{"compound": "Ra5Sr5V6O25", "space_group": "P-6", "method": "ML-r2SCAN", "bandgap (r2SCAN, SOC not included) [eV]": 3.41}